## orthorhombic La$_4$Sb$_3$Te$_{16}$P [Amm2, no. 38]
ML-r2SCAN results
fraction of daylight transmitted by a 10-nm-thick film: 38.2 %

## In(101) on IrO2(110) (rutile structure)
ML-r2SCAN+rVV10 results
remark: this method failed a lab check
adhesion energy W$_{ad}$ (capped at twice the metal's surface energy): 1.08 J/m^2

## cubic Co$_2$PtS$_4$ [Fd$\bar{3}$m, no. 227]
ML-r2SCAN results
formation enthalpy with spin-orbit coupling: -0.46 eV atom⁻¹

## Ni2MgReO6 [I4/m]
ML-r2SCAN results
√⟨v_F²⟩: 1.19 ×10⁵ m/s

## MgPdAu [Cmcm]
ML-r2SCAN results
shear sound velocity: 1.93 km s⁻¹

## tetragonal La$_2$Rh$_3$IrGe$_4$ [P$\bar{4}$m2, no. 115]
ML-r2SCAN results
ε$_2$^inter(3 eV): 11.4

## LiYbSiO4 [Pnma]
ML-r2SCAN shifted to the HSE06 gap results
ν$_d$: 75

## triclinic P$_{17}$H$_{15}$IO$_2$S [P$\bar{1}$, no. 2]
ML-r2SCAN+rVV10 shifted to the HSE06 gap results
direct-transition absorption coefficient α(589 nm): 0.0 per μm